A fitted model's guesses (not first-principles results)

CuFeZr<sub>2</sub> in P4/mmm by ML-PBEsol + spin-orbit coupling → room-temperature resistivity 33.0 micro-ohm cm